Estimates, from a fitted model

# ML-estimated band gap [eV]; ML-estimated average atomic volume [Å³ per atom]; ML-estimated shear modulus [GPa]; ML-estimated thermal conductivity [W/(m K)]
In2FeTe4, 0.92 32 15.4 1.7
Na0.8Li0.2H4IO2, 4.62 14.9 7.4 1.2
CrHo6O11.9S0.1, 2.34 13.3 66 2.2
In1.8Zn0.2O3, 3.54 12.8 61 7.4
K2Si3Bi2O10, 3.90 15.2 30.4 1.5
Zn0.92Cd0.08TiO3, 3.51 10.5 73 3.0
RbSc(SeS3)2, 1.96 26 9.8 0.9
Sr0.02TiPb0.98O3, 3.62 12.9 46.7 2.7